At the ML-r²SCAN+rVV10 level, 1L SnS in contact with NbS$_2$ shows a unrelaxed work of separation of 0.49 J/m².

At the ML-r2SCAN level, NbH2 on CdTe(001) shows an interface energy of 0.98 J/m².